Machine-learning estimates, not calculations

When the Mn-Al pair (Mnᵢ–Al_{Si}) in 4H-SiC (space group P6₃mc, no. 186) is calculated with estimated HSE06, the binding energy of the complex (energy released on pairing) for neutral pair from neutral constituents is 2.75 eV.